Formula; Symmetry; Functional; Result
Rb2CsH3; No. 71; ML-DFT-HSE06; predicted band gap 3.57 eV
TlSe(100) surface; No. 12; ML-r2SCAN+rVV10; E_vac − E_VBM 4.89 eV